Estimated by a model fitted to DFT

When AlP(100) on NaHoS₂(101̄4) is calculated with estimated r²SCAN+rVV10, the work of separation (WoS) is 1.11 J/m².